Predictions of a model fitted to DFT.

[ML-r2SCAN+rVV10 with HSE06 band edges] single-layer zirconium disulfide/nickel monoaluminide (110) interface (remark: this method failed a lab check): n-type barrier height = 0.39 eV
[ML-HSE06 + spin-orbit coupling] AlAs₀.₉₃₇₅Sb₀.₀₆₂₅/AlP₀.₀₆₂₅Sb₀.₉₃₇₅ interface grown on InAs(001) (remark: this method failed a lab check): CBO (second layer − the first layer) = 0.59 eV
[ML-r²SCAN] PbSc₂Se₄ [Pnma]: ε(0) = 50.5
[ML-r²SCAN] amorphous Zn45W29Se26 oxide (remark: a learned potential made the glass): ε(0) = 10.6
[ML-r²SCAN] CsCo₂S₉ [P6/mmm]: bulk modulus B_0 = 31.8 GPa
[ML-r²SCAN] Y₃NiGa₅ [P6̄2m]: heat of formation = -0.75 eV per atom
[ML-r²SCAN] Hf₄Nb₈In₃Ni [Pm3̄]: bulk modulus B_0 = 144 GPa
[ML-r²SCAN] Sr₄NiRuO₈ [Cmmm], neutral vacancy on the oxygen sublattice (VO), in the oxygen-rich limit: E_f = 2.01 eV